# Output of a DFT surrogate for real and hypothetical materials (not calculations)

cubic Hf7Ta2Se9 in Fm-3m, #225, neutral Se-site vacancy, under selenium-rich conditions by ML-r²SCAN → energy of formation 3.18 eV